Na6Y2ReP2O13 (space group P1, triclinic) / ML-r2SCAN+rVV10 / estimated band gap: 1.6 eV
intermetallic Nb2Rh3Pd3 (space group P3m1, trigonal) / ML-r2SCAN / estimated band gap: 0.0 eV
MnBr2·2H2O (space group C2/m, monoclinic) / ML-r2SCAN+U / estimated band gap: 4.2 eV
Sc2Zn2Rh (space group I4/mmm) / ML-r2SCAN / estimated band gap: 0.0 eV